Surrogate-model predictions

Compound; Theory; Remark; Ideal work of separation [J/m^2]
Se (10-10) on top of CoF2 (100); ML-estimated r2SCAN+rVV10; -; 0.28
Pnma NiSi(001) on Pmmn Cu3Al(021); ML-estimated r2SCAN+rVV10; -; 2.81
LaPt2 (110) on top of Nb3Sn (110); ML-estimated r2SCAN+rVV10; -; 3.67
Pt3Te4 (0001) on top of CsN3 (110); ML-estimated r2SCAN+rVV10; this method failed a lab check: work of separation; 0.13
NbSb2 (10-1) on top of Ir3Si (001); ML-estimated r2SCAN+rVV10; -; 2.88
Sb (0001) on top of InAs (110); ML-estimated r2SCAN+rVV10; this method failed a lab check: work of separation; 0.28
PaAs (100) on top of TiH2 (101); ML-estimated r2SCAN+rVV10; -; 1.42
C2/m NbSb2(20-1) on P63/mmc Lu(0001); ML-estimated r2SCAN+rVV10; -; 2.8
1T'-MoTe2 (001) on top of TaGe2 (10-10); ML-estimated r2SCAN+rVV10; -; 1.08
P4/mmm NbIr(101) on I-4 Ni3P(101); ML-estimated r2SCAN+rVV10; -; 4.05
YB6 (110) on top of Cu2O (110); ML-estimated r2SCAN+rVV10; this method failed a lab check: work of separation; 2.68
Pm-3n Nb3Pt(110) on R32 Ni3S2(01-12); ML-estimated r2SCAN+rVV10; -; 4.39